Surrogate-model predictions

[ML-r²SCAN+rVV10] Fm-3m BaSe(100) with an I4_1md TaAs(001) overlayer (remark: this method failed a lab check: work of separation): interfacial work of separation = 1.35 J m⁻²
[ML-r²SCAN+rVV10] R-3m Sb(01-15) with a Fm-3m Cu(111) overlayer: interfacial work of separation = 1.46 J m⁻²
[ML-r²SCAN+rVV10] Cmc2_1 SrBi2Ta2O9(100) with an I4/mcm TiSb2(101) overlayer (remark: this method failed a lab check: work of separation): interfacial work of separation = 1.6 J m⁻²
[ML-r²SCAN+rVV10] P6/mmm YCu5(10-10) with a P2_1/c Co2Al9(011) overlayer: interfacial work of separation = 2.92 J m⁻²
[ML-r²SCAN+rVV10] Fm-3m CaSe(100) with a Fm-3m LaSe(100) overlayer (remark: this method failed a lab check: work of separation): interfacial work of separation = 1.19 J m⁻²
[ML-r²SCAN+rVV10] Pm-3m HoMg(100) with a P4_2/n Nb3Si(100) overlayer: interfacial work of separation = 3.15 J m⁻²
[ML-r²SCAN+rVV10] C2/m MnPS3(001) with a Pm-3m SrMg(111) overlayer (remark: this method failed a lab check: work of separation): interfacial work of separation = 1.14 J m⁻²
[ML-r²SCAN+rVV10] I-42d CuAlS2(110) with a Pna2_1 ZnCl2(010) overlayer: interfacial work of separation = 0.71 J m⁻²
[ML-r²SCAN+rVV10] P4_2/nmc Nb4O5(201) with a Fm-3m Ca(111) overlayer: interfacial work of separation = 1.82 J m⁻²
[ML-r²SCAN+rVV10] Pnnm CrB4(001) with a P6_3/mmc Ti2GaC(0001) overlayer: interfacial work of separation = 4.82 J m⁻²
[ML-r²SCAN+rVV10] Cmcm CaAg(010) with an Im-3m V(100) overlayer: interfacial work of separation = 1.96 J m⁻²
[ML-r²SCAN+rVV10] P6_3/mmc YCuO2(11-20) with a P-3m1 Ta2C(01-11) overlayer (remark: this method failed a lab check: work of separation): interfacial work of separation = 1.81 J m⁻²
[ML-r²SCAN+rVV10] F-43m HoAuSn(110) with a P6_3mc CuI(11-20) overlayer: interfacial work of separation = 1.02 J m⁻²
[ML-r²SCAN+rVV10] Pbca HfO2(001) with a P2_1/m Ta2Se3(10-1) overlayer (remark: this method failed a lab check: work of separation): interfacial work of separation = 0.45 J m⁻²
[ML-r²SCAN+rVV10] F-43m TmNiSb(110) with a F-43m BN(110) overlayer: interfacial work of separation = 1.43 J m⁻²
[ML-r²SCAN+rVV10] P4/mmm Ca3BN3(110) with a Fd-3m LaNi2(100) overlayer (remark: this method failed a lab check: work of separation): interfacial work of separation = 1.63 J m⁻²
[ML-r²SCAN+rVV10] Cmcm CaTi2O4(010) on P6/mmm LaZn5(11-21): interfacial work of separation = 1.73 J m⁻²
[ML-r²SCAN+rVV10] In2O3(01−12) (corundum type) with a Nb(110) overlayer (remark: this method failed a lab check: a work of adhesion's change between two substrates): interfacial work of separation = 3.37 J m⁻²
[ML-r²SCAN+rVV10] Fm-3m SrCl2(110) with a P3_121 BeF2(10-10) overlayer: interfacial work of separation = 0.69 J m⁻²
[ML-r²SCAN+rVV10] rock salt-type MgO(001) with an Os(0001) overlayer (remark: this method failed a lab check: a work of adhesion's change between two substrates): interfacial work of separation = 0.99 J m⁻²
[ML-r²SCAN+rVV10] Fm-3m ScB12(111) with a Fd-3m LaRh2(111) overlayer: interfacial work of separation = 4.58 J m⁻²
[ML-r²SCAN+rVV10] I4/mmm Y2BiO2(103) on C2/m Sc2Si2O7(110) (remark: this method failed a lab check: work of separation): interfacial work of separation = 1.05 J m⁻²
[ML-r²SCAN+rVV10] P6/mmm ZrB2(10-11) on P63/mmc NbSe2(0001): interfacial work of separation = 1.62 J m⁻²
[ML-r²SCAN+rVV10] R-3m RbHoSe2(10-14) with a Pmmn CuTe(001) overlayer (remark: this method failed a lab check: work of separation): interfacial work of separation = 0.3 J m⁻²